Estimated by a model fitted to DFT

Q: What does ML-predicted hybrid DFT (HSE06) give for a nearest-neighbor Be_Si–Fe_i pair in 4H-SiC (space group P63mc) (remark: shallow levels aren't counted)?
A: The (0/-) acceptor level below the conduction band is 1.49 eV.

Q: What does estimated hybrid DFT (HSE06) give for a nearest-neighbor Zn_Si–H_i pair in quartz (SiO2) (space group P3221) (remark: shallow levels aren't counted)?
A: The (+/0) donor level below the conduction band is 7.04 eV.

Q: What does ML-estimated hybrid DFT (HSE06) give for a nearest-neighbor Cd_Ga–Sb_Ga pair in beta-Ga2O3 (remark: shallow levels aren't counted)?
A: The (2+/+) double donor level below the conduction band is 3.9 eV.

Q: What does ML-hybrid DFT (HSE06) give for Ge on Si's site next to interstitial Cr in β-Si3N4 (space group P63/m) (remark: shallow levels aren't counted)?
A: The (-/2-) double acceptor level below the conduction band is 0.8 eV.

Q: What does ML-estimated hybrid DFT (HSE06) give for vanadium (V, which isn't a vacancy) on Si's site next to a vacancy of Si in zinc-blende SiGe (space group F-43m) (an ordered alloy) (remark: shallow levels aren't counted)?
A: The (0/-) acceptor level below the conduction band is 0.72 eV.

Q: What does surrogate hybrid DFT (HSE06) give for a nearest-neighbor As_O–Fe_i pair in rutile (TiO2) (remark: shallow levels aren't counted)?
A: The (7+/5+) transition level below the conduction band is 1.8 eV.

Q: What does estimated hybrid DFT (HSE06) give for a nearest-neighbor Be_Mg–Na_Mg pair in MgO (remark: shallow levels aren't counted)?
A: The (0/-) acceptor level below the conduction band is 5.57 eV.

Task: estimate the surrogate hybrid DFT (HSE06) result for a nearest-neighbor W_Hf–Va_O pair in HfO2 (space group Pca21) (remark: shallow levels aren't counted).
Answer: (0/-) acceptor level below the conduction band 1.53 eV

Task: estimate the estimated hybrid DFT (HSE06) result for a nearest-neighbor C_O–Cl_O pair in cubic Y2O3 (space group Ia-3) (remark: shallow levels aren't counted).
Answer: (0/-) acceptor level below the conduction band 2.25 eV

Q: What does ML-predicted hybrid DFT (HSE06) give for a nearest-neighbor C_S–Te_S pair in 2H-WS2 (space group P63/mmc) (remark: shallow levels aren't counted)?
A: The (-/2-) double acceptor level below the conduction band is 0.12 eV.

Q: What does surrogate hybrid DFT (HSE06) give for a nearest-neighbor Cl_S–Fe_i pair in sphalerite (ZnS) (remark: shallow levels aren't counted)?
A: The (2+/+) double donor level below the conduction band is 1.8 eV.

Task: estimate the ML-hybrid DFT (HSE06) result for a nearest-neighbor In_Si–Sr_Zr pair in zircon (ZrSiO4) (remark: shallow levels aren't counted).
Answer: (0/-) acceptor level below the conduction band 5.68 eV

Task: estimate the surrogate hybrid DFT (HSE06) result for a nearest-neighbor Sb_Si–Se_Si pair in Si (remark: shallow levels aren't counted).
Answer: (+/0) donor level below the conduction band 0.12 eV

Task: estimate the ML-estimated hybrid DFT (HSE06) result for a nearest-neighbor Nb_Ga–S_N pair in GaN (remark: shallow levels aren't counted).
Answer: (2+/+) double donor level below the conduction band 1.31 eV

Task: estimate the ML-hybrid DFT (HSE06) result for a nearest-neighbor F_O–Fe_La pair in hexagonal La2O3 (space group P-3m1) (remark: shallow levels aren't counted).
Answer: (+/0) donor level below the conduction band 2.73 eV

Task: estimate the ML-predicted hybrid DFT (HSE06) result for a nearest-neighbor C_Al–K_Al pair in alpha-Al2O3 (remark: shallow levels aren't counted).
Answer: (5-/7-) transition level below the conduction band 0.47 eV

Task: estimate the ML-estimated hybrid DFT (HSE06) result for Ni on B's site next to interstitial Cu in BN (space group F-43m) (remark: shallow levels aren't counted).
Answer: (2+/+) double donor level below the conduction band 5.51 eV

Task: estimate the surrogate hybrid DFT (HSE06) result for a nearest-neighbor Si_B–Sn_B pair in zincblende BAs (remark: shallow levels aren't counted).
Answer: (2+/+) double donor level below the conduction band 0.11 eV

Task: estimate the ML-estimated hybrid DFT (HSE06) result for a nearest-neighbor Al_As–Cr_i pair in AlAs (remark: shallow levels aren't counted).
Answer: (0/-) acceptor level below the conduction band 0.44 eV

Q: What does surrogate hybrid DFT (HSE06) give for a nearest-neighbor Mn_Zn–Ni_i pair in ZnTe (remark: shallow levels aren't counted)?
A: The (+/0) donor level below the conduction band is 1.6 eV.

Q: What does ML-estimated hybrid DFT (HSE06) give for F on O's site next to S on O's site in Si2N2O (space group Cmc21) (remark: shallow levels aren't counted)?
A: The (+/-) transition level below the conduction band is 2.83 eV.

Task: estimate the ML-hybrid DFT (HSE06) result for a nearest-neighbor As_O–S_O pair in bixbyite In2O3 (space group Ia-3) (remark: shallow levels aren't counted).
Answer: (+/-) transition level below the conduction band 0.28 eV

Task: estimate the surrogate hybrid DFT (HSE06) result for a nearest-neighbor Cu_Ga–C_i pair in GaAs (remark: shallow levels aren't counted).
Answer: (-/2-) double acceptor level below the conduction band 0.39 eV

Task: estimate the estimated hybrid DFT (HSE06) result for a nearest-neighbor Si_Sc–Ti_Sc pair in cubic Sc2O3 (space group Ia-3) (remark: shallow levels aren't counted).
Answer: (2+/+) double donor level below the conduction band 1.78 eV